{"formula": "dimolybdenum carbide (110) with a tantalum (110) overlayer", "xc": "ML-r2SCAN+rVV10", "metal–substrate distance [angstrom]": 1.73}
{"formula": "ruthenium diboride (110) with a thallium (0001) overlayer", "xc": "ML-r2SCAN+rVV10", "metal–substrate distance [angstrom]": 2.33}
{"formula": "Mg-terminated potassium magnesium fluoride (001) with an iridium (111) overlayer", "xc": "ML-r2SCAN+rVV10", "metal–substrate distance [angstrom]": 2.66}
{"formula": "Na(110) on TiO2(101) (rutile structure)", "xc": "ML-r2SCAN+rVV10", "metal–substrate distance [angstrom]": 1.47}
{"formula": "tellurium dioxide (101) with a CuPd (110) overlayer", "xc": "ML-r2SCAN+rVV10", "metal–substrate distance [angstrom]": 1.98}
{"formula": "Zr-terminated zirconium tin carbide (0001) with a tantalum (110) overlayer", "xc": "ML-r2SCAN+rVV10", "metal–substrate distance [angstrom]": 2.62}
{"formula": "barium tungstate (001) with a cobalt aluminide (110) overlayer", "xc": "ML-r2SCAN+rVV10", "metal–substrate distance [angstrom]": 1.76}
{"formula": "Sn-terminated zirconium tin carbide (0001) with a CuPd (110) overlayer", "xc": "ML-r2SCAN+rVV10", "metal–substrate distance [angstrom]": 2.23}